Pa-3 PtAs2(110) on R-3m B6As(01-12) / ML-r²SCAN+rVV10 with HSE06 band edges / barrier height for holes going from the film to the substrate 1.32 eV